Calculated results with some random noise added

approximate HSE06 gives Be on Ga's site next to interstitial H in beta-Ga2O3 (space group C2/m) a binding energy (positive if they attract) (between neutral defects) of 4.53 eV.